# A fitted model's guesses for real and hypothetical materials

Hf6Zr15Si2O11 in C222 was studied in ML-DFT-r2SCAN, where its predicted band gap equals 0.00 eV.